Estimates from a network trained on simulations for materials that may not exist (not simulated directly)

Sc₂BeSe₄ (Amm2) by ML-r2SCAN (remark: without LO-TO splitting) -> highest Γ-point phonon frequency 487 cm⁻¹
Co₂SeS₃ (P2₁2₁2₁) by ML-r2SCAN -> ΔE_f -0.4 eV per atom